Estimates only: a machine-learned model predicted what each named method would give, and no value below is a calculation or measurement. Some random noise has been added.

As for the Cd(0001)/Al-ended Ti₂AlN(0001) stack with chlorine at a dose of 7.5e14 cm^-2 between the layers (remark: not checked against measurements), the relaxed film-substrate work of separation with ML-predicted r²SCAN comes out at 0.3 J/m2.
The predicted relaxed film-substrate work of separation for the Pd(111)-on-baddeleyite-structured HfO₂(111) interface carrying 13.3 atoms/nm² of carbon (remark: not checked against measurements), using ML-predicted r²SCAN, is 0.2 J/m2.
As for an interface holding carbon at a dose of 4.2e14 cm^-2 between Ba(110) and Y-ended YB₂(112̄1) (remark: this method has passed no lab check, and failed one on pairs that react), the interfacial work of separation with ML-predicted r2SCAN+rVV10 comes out at about 1.7 J/m2.
If you need the work of adhesion (energy per area to part the interface into relaxed surfaces, leaving the impurity where the energy is lower) for Bi(0001)/Sc-ended ScB₂(0001) with 3/4 ML of hydrogen between film and substrate (remark: not checked against measurements), ML-predicted r²SCAN gives about 1.0 J/m2.
In the ML-predicted r2SCAN+rVV10 description of Cu(111)/RuO₂(100) with 7.2e14 atoms/cm² of chromium between film and substrate (remark: this method has passed no lab check, and failed one on pairs that react), the relaxed work of separation (cost per unit area of detaching the film, with the impurity on the more favourable face) is 1.6 J/m2.
Estimated impurity-modified work of separation for Pd(111)/ZnWO₄(010) with chlorine at a dose of 4.4e14 cm^-2 between film and substrate (remark: this method failed a lab check: a work of adhesion's change between two substrates) (ML-predicted r2SCAN+rVV10): about 0.48 J/m2.
For Sc₂O₃(110) covered first with 3/4 ML of manganese and then with Ba(110) (remark: this method failed a lab check: a work of adhesion's change between two substrates), the relaxed separation work (lower of the values for leaving the impurity on the film or on the substrate) at the ML-predicted r2SCAN+rVV10 level of theory is 0.7 J/m2.
Q: What is the ML-predicted r²SCAN work of separation (relaxed, with the impurity staying on whichever surface gives the lower energy) for rutile-structured TiO₂(110) coated with Rh(111), with 1/3 ML of boron at the boundary (remark: not checked against measurements)? A: 1.7 J/m2.
Next is Ni(111) on β-gallia-structured Al₂O₃(100) with carbon at a dose of 2.0e14 cm^-2 where the two meet (remark: not checked against measurements), where ML-predicted r²SCAN puts the relaxed separation energy per unit area at 0.3 J/m2.
For Pt(001) deposited over an amount of oxygen equivalent to 0.60 ML on rutile-structured TiO₂(100) (remark: this method failed a lab check: a work of adhesion's change between two substrates), the work of separation expected from ML-predicted r2SCAN+rVV10 is about 0.4 J/m2.
This section concerns the interface between Pt(001) and RuO₂(101) containing 0.40 ML of oxygen (remark: not checked against measurements), whose work of separation (relaxed, with the impurity staying on whichever surface gives the lower energy) in ML-predicted r²SCAN is about 1.3 J/m2.
For Ag(111) on MoB(112) with sulfur at an areal density of 12.1 nm^-2 where the two meet (remark: not checked against measurements), ML-predicted r²SCAN gives the interfacial work of separation (both surfaces relaxed, impurity retained by the one that binds it more strongly) as 0.67 J/m2.
For CuPd(110) on tetragonal zirconia-structured HfO₂(101) with 8.9 atoms/nm² of sulfur where the two meet (remark: this method failed a lab check: a work of adhesion's change between two substrates), the film-substrate work of separation (including relaxation, with the impurity remaining on the surface where it is more stable) expected from ML-predicted r2SCAN+rVV10 is 0.37 J/m2.
[ML-predicted r²SCAN] The relaxed work of adhesion for a layer of Co(0001) on a substrate of tetragonal zirconia-structured ZrO₂(001) with oxygen impurities at 1.2e15 cm⁻² sandwiched between them (remark: not checked against measurements) is 0.0 J/m2.
In ML-predicted r²SCAN, the relaxed work of separation (cost per unit area of detaching the film, with the impurity on the more favourable face) associated with the Pt(001)-on-IrO₂(100) interface carrying nitrogen at 10.6 atoms per nm² (remark: not checked against measurements) is 0.1 J/m2.
For the relaxed work of separation of Ni(001)/corundum-structured Al₂O₃(112̄0) with fluorine at 4.2 atoms per nm² between film and substrate (remark: not checked against measurements), ML-predicted r²SCAN yields 1.6 J/m2.
The work of adhesion (energy per area to part the interface into relaxed surfaces, leaving the impurity where the energy is lower) that ML-predicted r²SCAN assigns to the NiAl(110)/Si-ended CoSi(111) junction incorporating boron at an areal density of 11.3 nm^-2 (remark: not checked against measurements) is about 2.48 J/m2.
